Surrogate-model predictions

ML-r2SCAN+rVV10 gives I4/mmm CsAuCl3(112) on top of Pm-3m BaZrO3(110) an ideal work of separation (W_sep) of 0.68 J/m2.
ML-r2SCAN+rVV10 predicts that P63/mcm Ti5Si3(0001) on P6/mmm YGa2(11-20) has an ideal work of separation (W_sep) of 2.99 J/m2.